Compound	Method	Remark	Work of interfacial separation per unit area [J m-2]
AgMg(110) in contact with X2 oxyorthosilicate-type Y2SiO5(−111)	ML-r²SCAN+rVV10	this method failed a lab check	1.1
RuAl(110) in contact with Ga2O3(0001) (corundum type)	ML-r²SCAN+rVV10	this method failed a lab check	1.5
RuAl(110) in contact with anti-CdI2-type Nb2C(0001)	ML-r²SCAN+rVV10	this method failed a lab check	5.1
La(001) on Al-ended Ti2AlN(0001) (211 MAX structure)	ML-r²SCAN+rVV10	this method failed a lab check	2.2
TiN(001) in contact with Ca-terminated orthorhombic perovskite-type CaSnO3(010)	ML-r²SCAN+rVV10	this method failed a lab check	1.0
CuZn(110) in contact with calcite-type CaCO3(10−14)	ML-r²SCAN+rVV10	this method failed a lab check	0.5
AgMg(110) on MgTiO3(10−14) (ilmenite structure)	ML-r²SCAN+rVV10	this method failed a lab check	1.1
Ca(111) in contact with rock salt-type NaCl(001)	ML-r²SCAN+rVV10	this method failed a lab check	0.2